ML-r2SCAN+rVV10 gives C13H13IN2O5 in P21 an estimated VBM–CBM gap of 2.8 eV.
ML-r2SCAN+rVV10 predicts that the LaAuSb (0001) surface in P6$_3$/mmc has a surface energy per unit area of 1.2 J m⁻².
ML-DFT-r2SCAN gives the TiGeSi (021) surface in Cmcm a work function Φ of 4.7 eV.
ML-r2SCAN with hybrid band edges predicts that amorphous Ta0.7Hf0.3O2.35 on InGaAs2 (remark: a learned potential made the glass; this method failed a lab check) has an E$_c$(Ta$_{0.7}$Hf$_{0.3}$O$_{2.35}$) - E$_c$(InGaAs$_2$) of 2.2 eV.
ML-DFT-r2SCAN predicts that BaY(PO$_4$)$_2$ in C2/m has an E$_{form}$ of -2.9 eV per atom.
ML-DFT-r2SCAN predicts that Bi$_9$Pb$_2$Sn$_2$C$_6$ in Cm has an E$_{form}$ of 0.0 eV per atom.
ML-GW (G0W0@r2SCAN) gives SrLa$_2$O$_4$ in Fd$\bar{3}$m an estimated VBM–CBM gap of 5.7 eV.
ML-DFT-HSE06 predicts that O$_\text{N}$ in MgGa$_3$GeN$_5$ in C222$_1$ (remark: further charges may be stable) has a (+1/0) charge transition level above the VBM of 3.3 eV.
ML-DFT-r2SCAN predicts that V$_\text{O}^{×}$ in Ba$_2$HfAsO$_6$ in Fm$\bar{3}$m (O-rich) has a defect formation energy of 3.6 eV.
ML-DFT-r2SCAN predicts that Mg2NiPt3 in Cmmm has a compression modulus of 165 GPa.
ML-DFT-r2SCAN gives AgPt2O6 in P-31m an E$_{form}$ of -0.4 eV per atom.
ML-r2SCAN with hybrid band edges predicts that an a-B$_{0.6}$Sc$_{0.4}$O$_{1.5}$/AlGaAs$_2$ gate stack (remark: a learned potential made the glass; this method failed a lab check) has an E$_c$(B$_{0.6}$Sc$_{0.4}$O$_{1.5}$) - E$_c$(AlGaAs$_2$) of 2.0 eV.